Compound & Space group & Functional & Remark & Result \\
\hline
Co$_{4}$Si$_{3}$Se(201) slab & No. 65 & ML-r²SCAN & - & surface energy 0.96 J/m2 \\
ZrSc$_{2}$O$_{5}$(110) slab & No. 58 & ML-r²SCAN & - & ionization potential 6.88 eV \\
PbRh$_{2}$Sc & No. 225 & ML-r²SCAN & - & bulk modulus 154 GPa \\
amorphous GeTeSe (atomic ratio Ge:Te:Se = 22:50:28) & - & ML-r²SCAN with HSE06's shift & a learned potential made the glass; this method failed a lab check & predicted Tauc gap 0.87 eV \\